- I4O20Tl2U3 (P-1, No. 2), (0 0 1)-oriented surface: ML-r²SCAN surface energy σ 0.14 J/m²
- Nb2O7Sn2 (P21, No. 4): ML-r²SCAN shear elastic modulus 39.4 GPa
- a-Ho0.9Be0.1O1.45/gallium nitride gate stack: ML-r2SCAN with hybrid band edges (remark: a learned potential made the glass; this method failed a lab check; 4f levels left out) conduction band offset (insulator relative to the semiconductor) 1.39 eV
- non-crystalline NbTiHfOx (Nb:Ti:Hf = 43:29:28): ML-r2SCAN with HSE06's shift (remark: a learned potential made the glass; this method failed a lab check) estimated optical gap E_opt from Tauc extrapolation 4.18 eV
- IrS8Ti2Zr2 (Amm2, No. 38), (0 1 7)-oriented surface: ML-r²SCAN surface energy σ 0.58 J/m²
- LaNi5P2 (Immm, No. 71): ML-r²SCAN plasma frequency 3.13 eV
- a-Al2O3 with a Ru3Cr metal gate, with 7 O/nm² at the interface: ML-r²SCAN (remark: a learned potential made the glass) unrelaxed work of separation 1.61 J/m²
- C5H5O4Cl (P-1), (100) surface: ML-r²SCAN ionization energy 6.31 eV
- LiMgPo2Rb (I-4m2, No. 119), (1 1 2)-oriented surface: ML-r²SCAN surface energy σ 0.27 J/m²
- Sn (Fd-3m, No. 227), dilute Pt dopant: ML-r²SCAN heat of solution with respect to the pure elemental solute 0.07 eV
- AlIrLi4Sn8 (Immm, No. 71), (1 2 1)-oriented surface: ML-r²SCAN work function φ 3.95 eV
- LaScSn (I4/mmm, No. 139), La–Sc antisite pair, charge: 0: ML-r²SCAN energy cost of swapping two nearby atoms 1.39 eV
- In2S3 (Fddd, No. 70), vacancy-mediated sulfur self-diffusion, ion charge: -2, path: the easiest: ML-r2SCAN on a learned potential's paths activation energy for migration 1.21 eV
- SrGe0.75Zr0.25O3/calcium metagermanate grown on LaAl0.75Sc0.25O3(001): an ML model of a dielectric-dependent hybrid + spin-orbit coupling (remark: this method failed a lab check) E_v(first layer) - E_v(second layer) 0.13 eV
- non-crystalline TePbOx (Te:Pb = 68:32): ML-r²SCAN (remark: a learned potential made the glass) static relative permittivity 22.2
- InSb4ScSr3 (P212121, No. 19): ML-r²SCAN static k value 17.7
- TiN(001) on LaInO3(010) (orthorhombic perovskite structure): ML-r2SCAN+rVV10 with HSE06 band edges Schottky barrier to the conduction band 1.00 eV
- BL SbCu2S4: ML-r2SCAN+rVV10 (remark: this method failed a lab check) ideal work of separation 0.376 J/m²
- ordered Mg0.8Cd0.2Se (P3m1, No. 156), (11-20)-oriented surface: ML-r2SCAN+rVV10 ionization energy 6.19 eV
- Ca3VP7Rh13 (Pnma): ML-r²SCAN shear elastic modulus 80 GPa
- BaSr2HfO5 (Pmmm): ML-HSE optical permittivity ε_opt 3.68
- Hf8Zr8GeP7Se8 (P-3m1): ML-r²SCAN estimated band gap 0.00 eV
- Hf3In2N2Pt (Pmmm, No. 47), (1 1 1)-oriented surface: ML-RPBE E_ad of C using RPBE 2.27 eV
- Ba2O4Pa (Pbam, No. 55): ML-HSE estimated band gap 0.28 eV